Estimates from a network trained on simulations for materials that may not exist

[ML-r2SCAN] monoclinic C12H15BN2 (P21/m): electron effective mass m* = 4 m_0
[ML-r2SCAN+rVV10 with HSE06 band edges] HfO2(010) [Pbca] deposited on KHgF3(110) [Pm-3m]: ΔEv (HfO2 relative to KHgF3) = -0.5 eV
[ML-r2SCAN+rVV10] a-La0.77Lu0.23OxNy (N/(N+O) = 0.53) (remark: a learned potential made the glass): density ρ = 6.7 g/cm^3
[ML-r2SCAN+rVV10] orthorhombic Ge2PIr3Pd3(0 1 0) surface (Pbam): surface formation energy = 1.7 J/m2
[ML-PBEsol] hexagonal Hf4ZnC2Bi (P-6m2): resistivity ρ at 300 K = 27 μΩ·cm
[an ML model of an optimally tuned hybrid with spin-orbit coupling] triclinic Sr3Al2O6 (P1): estimated bandgap energy = 6.3 eV
[ML-r2SCAN] a-Hf0.4Pb0.25Y0.23Al0.12O1.575 (remark: a learned potential made the glass): static dielectric constant ε0 = 19
[ML-r2SCAN] orthorhombic Mg(HF2)2 (Fddd): hole effective mass = 7 m_0
[ML-r2SCAN+rVV10] orthorhombic AlTa4Te4 (Pbam): Drude plasma frequency = 1.7 eV
[ML-r2SCAN] monoclinic VCr4Si4Mo3 (C2): bulk modulus = 198 GPa
[ML-HSE06] hexagonal HfTiSnC (P-6m2): estimated bandgap energy = 0.0 eV
[ML-HSE06] Rb2NaAlCl6 (Fm-3m): estimated bandgap energy = 5.8 eV
[ML-r2SCAN] orthorhombic Cu3Be2Ge4 (Imm2): resistivity ρ at 300 K = 14 μΩ·cm
[ML-r2SCAN+rVV10] a-In14S35Si31Te20 (remark: a learned potential made the glass): formation energy relative to the pure elements = -0.3 eV atom⁻¹
[ML-r2SCAN] orthorhombic K9Sr3Ce8Lu4 (Pmmm): bulk modulus = 13 GPa
[ML-r2SCAN] CuAg2Ga8 (Immm): Drude plasma frequency = 6.6 eV
[ML-r2SCAN+rVV10] bilayer VSnSe3 (remark: this method failed a lab check): work of adhesion = 0.34 J/m2
[ML-r2SCAN+rVV10] trigonal Ba2CaS3 (P-3m1) (remark: without LO-TO splitting): highest optical phonon frequency at Γ = 277 1/cm
[ML-r2SCAN] orthorhombic Mg56Si7CN48 (F222), Mg–C antisite pair, charge: 0: total energy change on exchanging the positions of two nearby atoms = 2.5 eV
[ML-RPBE] tetragonal Ce3Ga4Ge(2 1 1) surface (I4/mcm): nitrogen adsorption energy calculated with the RPBE functional = -1.5 eV
[ML-r2SCAN] SrCu7Sn2P2 (C2/m): Drude plasma frequency = 4.2 eV
[ML-r2SCAN] Nd2Ge2O7 (Fd-3m), (110) surface: surface formation energy = 1.3 J/m2
[ML-r2SCAN+U] orthorhombic Na4LiVCl8 (Cmmm): electron effective mass m* = 23 m_0
[ML-PBEsol] monoclinic LaScTeSe (P2/m): rigidity modulus = 35 GPa